ML-r2SCAN gives Sr3CrS5 [P63/mcm] a spin polarisation at Fermi level of 5 %.
ML-r2SCAN shifted to the HSE06 gap predicts that Na₃CuMo₂O₈ [C2/m, monoclinic] has a refractive index at long wavelengths of 2.04.
ML-r2SCAN predicts that ZrAl₂Zn [Fm3̄m, cubic] has an interband ε2 (1 eV) of 18.2.
ML-r2SCAN predicts that Ti₅RhSi₄ [P4/mmm, tetragonal] has an elastic constant (C44) of 108.8 GPa.
ML-r2SCAN+rVV10 gives TlCaAsSe₄ [Pnma, orthorhombic] a predicted least direct gap slope with log volume of 2.82 eV.
ML-r2SCAN predicts that Sc8Ge3AsS4 [R-3m] has a volume of 19.4 Å³ per atom.
ML-r2SCAN+rVV10 predicts that 69SiO₂–17Y₂O₃–14SnO₂ glass (mol%) (remark: a learned potential made the glass) has a mean bond length of 1.953 Å.
ML-r2SCAN+rVV10 predicts that SrSc4V3As4 [P-3] has a net moment of 0.001 μB per atom.
ML-r2SCAN predicts that Ta₁₃Nb₉V₃Ga₂Pt [P4/mmm, tetragonal] has a resistivity times mean free path along best axis of 8.4 ×10⁻¹⁶ Ω m².
ML-r2SCAN gives AgAu₂Sb₄ [R3̄m, rhombohedral] a states at Fermi level with spin-orbit coupling of 0.460 per eV per atom.
ML-r2SCAN with HSE06 band edges predicts that the Ta_Zn defect in ordered Zn₀.₅Cd₀.₅Te [I4̄2d, tetragonal] (at the allowed chemical potentials that minimize its formation energy) (remark: further charges may be stable) has a formation energy with Fermi level at valence band top (charge +2) of 0.76 eV.
ML-r2SCAN+rVV10 predicts that FrCrP₂S₇ [C2, monoclinic] has an elastic constant (C66) of 18.5 GPa.